- Na4Li2Mn3Ge3Se4S8 (P1): ML-r²SCAN and PBEsol+U sub-bandgap reflectance 0.152
- tetragonal F4RbY (I41/a): ML-HSE sub-bandgap reflectance 0.0347
- triclinic BiCl6Co (P-1): ML-HSE sub-bandgap reflectance 0.121
- monoclinic As2S2Se (P21/c): ML-r²SCAN and r²SCAN+rVV10 sub-bandgap reflectance 0.235
- orthorhombic GaO6Tb3 (Cmc21): ML-HSE sub-bandgap reflectance 0.100
- tetragonal Cl5Sn2Tl (I4/mcm): ML-HSE sub-bandgap reflectance 0.132
- monoclinic Fe3HfO10P2 (P21/m): ML-r²SCAN and HSE06 sub-bandgap reflectance 0.082
- K2SrO2 (Pbcn): ML-r²SCAN sub-bandgap reflectance 0.071
- tetragonal ordered Sr0.8Ca0.2F2 (I4/m): ML-HSE sub-bandgap reflectance 0.0347
- Sr2Pt(OH)8 (P21/c): ML-r²SCAN sub-bandgap reflectance 0.078
- trigonal ordered MnSi0.5Ge0.5HgN4 (P312): ML-HSE sub-bandgap reflectance 0.214
- Rb6Cd3Fe2O9 (P21/c): ML-HSE sub-bandgap reflectance 0.084
- tetragonal Al2BaS4 (P4/nbm): ML-HSE sub-bandgap reflectance 0.115
- tetragonal BaF5La (P4/mmm): ML-HSE sub-bandgap reflectance 0.0493
- monoclinic Ag2AuSScSe7W2 (P2/c): ML-r²SCAN and r²SCAN+rVV10 sub-bandgap reflectance 0.257
- trigonal CaCoF6Ni (P-31c): ML-HSE sub-bandgap reflectance 0.0379
- triclinic C10H12Pr2O14 (P-1): ML-HSE sub-bandgap reflectance 0.0549
- hexagonal As3Ca5FO12 (P63/m): ML-r²SCAN sub-bandgap reflectance 0.0678
- monoclinic Al5Ga6MgNb3O24 (Cm): ML-r²SCAN sub-bandgap reflectance 0.122
- orthorhombic CoRb3Te2 (Pnma): ML-HSE sub-bandgap reflectance 0.121
- monoclinic B2BiFO4 (P21): ML-r²SCAN sub-bandgap reflectance 0.089
- CuMo2TaO8 (C2/c): ML-HSE sub-bandgap reflectance 0.219
- monoclinic Rb2S3Si (C2/m): ML-r²SCAN and r²SCAN+rVV10 sub-bandgap reflectance 0.083
- orthorhombic Li2NaO4P (Pmn21): ML-r²SCAN sub-bandgap reflectance 0.0449
- CsHf2VF11 (C2/m): ML-HSE sub-bandgap reflectance 0.0356
- LiBiO2(OH)2 (C2/c): ML-r²SCAN and r²SCAN+rVV10 sub-bandgap reflectance 0.105
- Sr2MoO5 (C2): ML-HSE sub-bandgap reflectance 0.079
- SrZn3Ti4O12 (Im-3): ML-r²SCAN and HSE06 sub-bandgap reflectance 0.164
- monoclinic CaO4Sb2 (C2/m): ML-r²SCAN and r²SCAN+rVV10 sub-bandgap reflectance 0.121
- monoclinic BaO8P2Si (C2/m): ML-HSE sub-bandgap reflectance 0.0579
- monoclinic Mo2O7Rb2 (C2/c): ML-r²SCAN sub-bandgap reflectance 0.0638
- spinel AgIn5S8: ML-r²SCAN sub-bandgap reflectance 0.211